Neural-network predictions (not first-principles results)

Calculations on CsRa2Nb3O10 (P4/mmm, no. 123) with ML-r²SCAN yield a ⟨ħω_LO⟩ of 60.8 meV.
Calculations on Ca2Sn3O8 (C2/m, no. 12) with ML-r²SCAN yield an integrated molar absorption coefficient of the strongest IR band of 1679 km/mol.
With ML-r²SCAN, we obtain for Tm6TeP2S3 (R-3m, no. 166) a mean atomic volume of 22.2 Å^3/atom.
With ML-r²SCAN, we obtain for Ba7CaCu4W4O24 (C2/m) an atomisation energy per atom including spin-orbit effects of 5.77 eV atom⁻¹.
Calculations on Sr2Pd2In (Fdd2) with ML-r²SCAN yield an rms band velocity at the Fermi level of 3.29 ×10⁵ m/s.
Calculations on Fr3La3Sc3Po2BiSe10 (C2/m, no. 12) with ML-r²SCAN yield a cohesive energy of 4.38 eV atom⁻¹.
With ML-r2SCAN+rVV10, we obtain for Zn2In2SeS4 (Pnna) an estimated minimum direct band gap with spin-orbit coupling of 1.37 eV.
Calculations on SrLaAuSe2S (Cmcm, no. 63) with ML-r2SCAN + spin-orbit coupling yield a spin-orbit-induced spin splitting in the valence band of 0.00 meV.
Calculations on Rb2HfH2SeO7 (I4mm, no. 107) with ML-r²SCAN yield a bandgap calculated with spin–orbit coupling (SOC) of 4.37 eV.
With ML-r2SCAN+rVV10, we obtain for GaLaTe3 (R-3) a total magnetic moment per atom of 0.000 μ_B/atom.
Calculations on Ba2TlRuO6 (Fm-3m, no. 225) (calculated at 300 K) with ML-r²SCAN yield an anharmonic phonon line width in % of frequency (heat-capacity-weighted average) of 4.42.
Calculations on RbBCl4 (C2/c, no. 15) with ML-r2SCAN+rVV10 yield an electron DOS mass mde of 0.83 m_e.
Calculations on TaNbIrPd (Pmmm, no. 47) with ML-r²SCAN yield a bulk-to-shear modulus ratio of 2.44.
Calculations on RaCdPoO (P63mc) with ML-r2SCAN+rVV10 yield an effective mass of conduction electrons within the a–b plane of 0.074 m_e.
Calculations on ZrMnGe (I4/mmm, no. 139) with ML-r²SCAN yield an average interband ε₂ between 800 and 2500 nm of 30.7.
With ML-r²SCAN, we obtain for the (110) facet of Ca5N4P4 (C2/m, no. 12) (from the bulk band edges) a CBM depth below vacuum of 2.20 eV.
Calculations on Rb2SeO3 (P321, no. 150) with ML-r2SCAN+rVV10 yield an effective mass of holes in the c direction of 3.3 m_e.
Calculations on Li3Sc3Ta2V2Si4 (R-3m) with ML-r²SCAN yield a ρ of 5.29 g/cm³.
Calculations on Sr2Ga3In (Fmmm, no. 69) with ML-r²SCAN yield an abs. cross section per particle volume (small sphere in water, 700–1350 nm) of 6.87 μm²/μm³.
With ML-r²SCAN, we obtain for Au3TlS3 (R3c) (at 300 K) a median lifetime of heat-carrying phonons of 7.4 ps.
With ML-r²SCAN, we obtain for DyScHfRu3 (P4mm, no. 99) a B of 154 GPa.
Calculations on Fr4CaCdSn2 (C2/m, no. 12) with ML-r²SCAN yield a hole DOS effective mass of 1.89 m_e.
With ML-HSE06 + spin-orbit coupling, we obtain for AlAs0.75P0.25/In0.5Al0.5As on GaAs(110) an estimated energy gap of In0.5Al0.5As of 1.36 eV.
Calculations on Ga4Co3Ni2B6H20 (Fd-3m, no. 227) with ML-r²SCAN yield a ρ of 3.93 g/cm³.
With ML-HSE06+D3, we obtain for BaAl2SiS6 (P1, no. 1) a mean atomic volume of 21.8 Å^3/atom.
With ML-r²SCAN, we obtain for CdTm2S4 (Pnma, no. 62) a highest LO phonon frequency at Γ of 354 cm⁻¹.
With ML-r2SCAN+U, we obtain for NiB4O7 (Cmcm) an energy of the lowest non-ferromagnetic order relative to the ferromagnetic state of -2 meV per magnetic atom.
Calculations on Ba2Au3In4Ge (P-4m2, no. 115) with ML-r²SCAN yield an imaginary dielectric function ε2 (interband only) at 3 eV of 10.0.
Calculations on Sr3Rh8Cu (R3m, no. 160) with ML-r²SCAN yield a N(EF) of 0.94 per eV per atom.
Calculations on RuPtO5 (Cmc2_1, no. 36) with ML-r²SCAN yield a total magnetic moment per atom of 0.000 μ_B/atom.
Calculations on Bi2AlPtO8 (P-1, no. 2) with ML-r2SCAN+U yield a total magnetic moment per atom of 0.001 μ_B/atom.
Calculations on Ga2ZnSi2 (C2/m, no. 12) with ML-r²SCAN yield a reflectivity at 550 nm of 62.5 %.